## RuAl(110) on HfSi(210) (FeB structure)
ML-r2SCAN+rVV10 results
remark: this method failed a lab check
work of separation: 3.77 J/m²

## Ba2Mg5Al3SiPd10 (Amm2)
ML-DFT (r2SCAN) results
remark: without LO-TO splitting
highest zone-center phonon: 367 cm-1